crystal, symmetry, method, mh* [m₀]
C13H4K5N, P21/m, ML-r2SCAN+rVV10, 1.6